Estimated by a model fitted to DFT

- bulk 2H-MoS2, nearest-neighbor pair of substitutional Y on the Mo sublattice and a F atom occupying a S site: ML-estimated HSE06 energy released by the reaction F_S(0) + Y_Mo(-2) → F_S–Y_Mo(-2) 1.26 eV
- HfO2, interstitial Ag atom with charge +2, polar orthorhombic: surrogate r2SCAN energy barrier for diffusion (excluding formation) 1.78 eV
- InGaZnO4 (P2/m), nearest-neighbor pair of a P_Ga substitution and aluminum in place of one gallium atom, an ordered alloy: ML-estimated HSE06 binding energy when E_F lies at mid-gap 0.07 eV
- zinc-blende GaP, interstitial P directly beside an extra Cu atom between lattice sites: estimated HSE06 association energy for Cu_i(+1) + P_i(0) → Cu_i–P_i(+1) 0.51 eV
- YF3 (Pnma), migration of interstitial niobium, orthorhombic, charge +2: ML-predicted HSE06 rate-limiting migration barrier 1.77 eV
- wurtzite ZnO, Zn at an interstitial site next to a single Zn interstitial: surrogate HSE06 binding energy (positive if they attract) (Zn_i(+2) + Zn_i(+2) + 2 e⁻ → Zn_i–Zn_i(+2)) -0.53 eV
- monoclinic ZrO2 (P21/c), Sr on Zr's site next to Te on O's site: surrogate HSE06 (remark: shallow levels aren't counted) transition level for 0/-2 relative to the VBM 2.41 eV
- cubic Sc2O3 (Ia-3), single Co interstitial and Ge occupying one Sc site on neighbouring sites: estimated HSE06 binding energy associated with Ge_Sc(-1) + Co_i(0) → Ge_Sc–Co_i(-1) 0.89 eV
- zinc-blende SiGe, nearest-neighbour configuration of one Hf atom in place of a host Si atom and the S-on-Ge substitution, an ordered alloy: estimated HSE06 binding energy (positive if they attract) (between neutral defects) 0.95 eV
- monoclinic Ga2O3, W at a site normally held by Ga immediately neighbouring the Hf_Ga substitutional defect: ML-predicted HSE06 binding energy in the neutral charge state 0.07 eV
- diamond-cubic Ge (Fd-3m), extra, interstitial O atom beside Cu at a Ge site: ML-HSE06 binding energy of the neutral pair 0.52 eV
- zinc-blende CdTe, interstitial He, q = 0: estimated r2SCAN migration barrier 0.59 eV
- HfZrO4 (Pc), complex of a Be atom occupying a Hf site and Y in place of one Hf atom, an ordered alloy: ML-HSE06 (remark: shallow levels aren't counted) transition level above valence band (-1/-3) 1.8 eV
- silicon, As at a site normally held by Si next to the Ag-on-Si substitution: estimated HSE06 (remark: shallow levels aren't counted) 0/-1 level relative to the VBM 0.83 eV
- wurtzite BeO, Cl atom occupying an O site paired with a H interstitial: surrogate HSE06 binding energy for E_F pinned at the conduction band's bottom 0.03 eV
- rutile (TiO2), fluorine atom occupying an oxygen site paired with lutetium on the titanium site: ML-HSE06 neutral-state association energy 2.85 eV